Rough figures, taken from calculations and perturbed at random.

Property: 3D migration barrier; system: the Mo–vacancy pair moving on the Ta sublattice in Ta (Im3̄m, bcc); approximate DFT-r2SCAN value: 1.4 eV.
Result for the interface of ZnTe₀.₆₂₅Se₀.₃₇₅ with Cd₀.₄₃₇₅Hg₀.₅₆₂₅S grown on CdS₀.₄₃₇₅Se₀.₅₆₂₅(001), approximate HSE06 with spin–orbit coupling level, conduction-band edge of the second layer above that of the first layer: -1.50 eV.
The ε(3+/2+) − E_v that approximate DFT-r2SCAN assigns to a pair made of a substitutional Cl impurity at the C site and a substitutional P impurity at the C site in 4H-SiC (P6₃mc) is about 1.40 eV.
System: a pair made of a substitutional F impurity at the O site and a Sr-site vacancy in tetragonal SrTiO₃ (remark: sensitive to the host's soft mode; the perfect host can distort, which the reference lacks; the host may rearrange around F_O–v_Sr(+2); a lower state of F_O–v_Sr(+2) may be missing); functional: approximate DFT-HSE06; metastable E_c − ε(2+/+): about 2.34 eV.
Modelling a pair made of an O-site vacancy and an interstitial H atom in ferroelectric orthorhombic HfO₂ (remark: the atom fills the vacancy) with approximate DFT-HSE06, one finds that the metastable ε(0/−) − E_v is 4.8 eV.
Note that the approximate DFT-r2SCAN segregation energy from bulk Si₀.₅Ge₀.₅ for Se substituting for Ge or Si at the Si₀.₅Ge₀.₅/Si(001) heterointerface (0.84×10¹⁴ cm⁻²) (remark: the alloy is an ordered stand-in) is about 0.0 eV.
Question: For a pair made of a substitutional Bi atom and a substitutional C atom in Si, what is the binding energy of the complex (> 0 is attractive) for neutral defects in approximate DFT-HSE06? Answer: 0.41 eV.
